Cs₃GeAsSe₅ (Pmm2) was studied in ML-r2SCAN+rVV10, where its predicted Eg equals 1.84 eV. NaGaSeS (R3m) was studied in ML-hybrid DFT (HSE06), where its predicted Eg equals 1.94 eV. Sc₄GeSe₃ (I4/mmm) was studied in ML-DFT (r2SCAN), where its electrical resistivity at 300 K equals 24.6 μΩ cm. Within ML-r2SCAN+rVV10 with HSE06 band edges, RuS₂ (100)/AgCl (111) is found to have a valence band offset of the film with respect to the substrate of 0.37 eV. tetragonal ZrO₂ (101) on top of CaGa₂As₂ (112̄0) was studied in ML-r2SCAN+rVV10 (remark: this method failed a lab check), where its interfacial work of separation equals 0.93 J m-2. Within ML-HSE06 + spin-orbit coupling, the GaAs₀.₈₇₅P₀.₁₂₅–GaAs₀.₆₂₅Sb₀.₃₇₅ heterointerface, pseudomorphic on In₀.₈₇₅Al₀.₁₂₅As(001) (remark: this method failed a lab check) is found to have a conduction band offset of the second layer with respect to the first layer of 0.11 eV. Al₅O₃N₃ (Pmm2) was studied in ML-DFT (r2SCAN), where its predicted Eg equals 3.99 eV. Within ML-hybrid DFT (HSE06), La₂BiS₃ (C2/m) is found to have a predicted Eg of 0.21 eV. SrBeI₄ (Pnma) was studied in ML-hybrid DFT (HSE06), where its predicted Eg equals 4.56 eV. the ordered Ga₀.₇₅Al₀.₂₅Sb(001) surface (I4̄2m) (from the bulk band edges) was studied in ML-r2SCAN+rVV10, where its VBM depth below vacuum equals 4.61 eV. Within ML-DFT (r2SCAN), V_La⁰ in LaIrAl₃ (I4mm) (La-rich) is found to have a defect formation energy of 4.44 eV. YGa(BO₃)₂ (C2) was studied in ML-r2SCAN+rVV10, where its rigidity modulus equals 49 GPa.